Estimates from a network trained on simulations for real and hypothetical materials (not simulated directly)

Compound, Space group, System, Method, Remark, Result
Ga2CsCl6, P1, -, ML-r²SCAN+U+rVV10, -, E_f -1.54 eV/atom
Be on InGaP2(001), -, -, ML-DFT-r2SCAN, -, specific interfacial energy 1.40 J m⁻²
Cu2CdSnS4, I-42m, Cd on Cu's site, ML-DFT-HSE06, further charges may be stable, donor level (+/0) above E_v 1.07 eV
Tb3B5O12, Pmna, Pd on Tb's site, ML-DD-RSH-CAM, further charges may be stable; 4f levels left out, acceptor ionization energy (0/-) 3.26 eV
AlAg3Y4, Pmm2, -, ML-DFT-r2SCAN, -, elastic shear modulus 20.5 GPa
Mg2YH7, P4_12_12, -, ML-DFT-r2SCAN, -, electron band mass 1.20 m₀
amorphous 51.5Sc2O3-24.2SrO-24.2SiO2 (mol%), -, -, ML-DFT-HSE06, a learned potential made the glass, predicted E_g (with band tails) 5.21 eV
Ir3Mn5 (001), Cmmm, -, an ML model of the study of adsorption in HSE06 (starting from r²SCAN's structures), -, CH3 adsorption energy (HSE06) 0.29 eV
Na2HoAl4AsWO14, P-1, -, ML-DFT-r2SCAN, -, effective mass of a hole (m*_h) 6.7 m₀
a-Al2O3 with an Ir3Cr overlayer, -, -, ML-DFT-r2SCAN, a learned potential made the glass, unrelaxed work of separation 1.78 J m⁻²
"PbTiO3/LaLuO3 heterojunction, (001) orientation, at the in-plane lattice constant of SrTiO3", -, -, an ML model of a dielectric-dependent hybrid + spin-orbit coupling, this method failed a lab check, VBO (PbTiO3 relative to LaLuO3) 0.61 eV
ruthenium, P6_3/mmc, dilute-limit Ga incorporation, ML-DFT-r2SCAN, -, solution energy referenced to the solute's elemental chemical potential -0.06 eV